Estimated by a model fitted to DFT

Crystal & Symmetry & Case & Functional & Remark & Result \\
\hline
ZnO & - & complex formed by an interstitial Mn atom and a Li atom occupying a Zn lattice site & surrogate HSE06 & shallow levels aren't counted & ε(2+/+) − Ev 1.32 eV \\
2H-WS₂ & P6₃/mmc & complex formed by an interstitial Cr atom and a vacant W site & surrogate HSE06 & shallow levels aren't counted & ε(-/2-) − Ev 1.47 eV \\
ferroelectric orthorhombic HfO₂ & - & complex formed by an O interstitial and a P atom occupying an O lattice site & ML-HSE06 & shallow levels aren't counted & ε(5+/3+) − Ev 1.72 eV \\
Si & - & complex formed by an interstitial Na atom and a substitutional P dopant & estimated HSE06 & shallow levels aren't counted & ε(2+/0) − Ev 0.84 eV \\
4H-SiC & P6₃mc & complex formed by an interstitial N atom and a B atom occupying a Si lattice site & estimated HSE06 & shallow levels aren't counted & ε(2+/+) − Ev 0.27 eV \\
ZnSe & - & complex formed by an interstitial H atom and a Zr atom occupying a Zn lattice site & ML-estimated HSE06 & shallow levels aren't counted & ε(3+/+) − Ev 0.65 eV \\
β-Ga₂O₃ & - & complex formed by a Mg atom occupying a Ga lattice site and an I atom occupying an O lattice site & ML-predicted HSE06 & shallow levels aren't counted & ε(+/0) − Ev 1.13 eV \\
alpha-quartz SiO₂ & - & complex formed by a Hf atom occupying a Si lattice site and an As atom occupying a Si lattice site & ML-HSE06 & shallow levels aren't counted & ε(+/-) − Ev 4.12 eV \\
corundum (Al₂O₃) & - & complex formed by an interstitial Li atom and a vacant O site & estimated HSE06 & shallow levels aren't counted & ε(0/-) − Ev 7.37 eV \\
ceria (CeO₂) & - & complex formed by O on the Ce site and a Na atom occupying a Ce lattice site & ML-predicted HSE06 & shallow levels aren't counted & ε(2+/+) − Ev 0.71 eV \\
ordered Hf₀.₅Zr₀.₅O₂ & Pc & complex formed by an interstitial Cr atom and a Mg atom occupying a Hf lattice site, ordered alloy structure & surrogate HSE06 & shallow levels aren't counted & ε(4+/2+) − Ev 0.88 eV \\
diamond (C) & - & complex formed by an interstitial Cu atom and a substitutional Zn dopant & ML-predicted HSE06 & shallow levels aren't counted & ε(+/0) − Ev 0.9 eV \\
cubic Y2O3 & Ia-3 & Mg on Y's site next to N on O's site & surrogate HSE06 & shallow levels aren't counted & ε(2+/+) − Ev 1.9 eV \\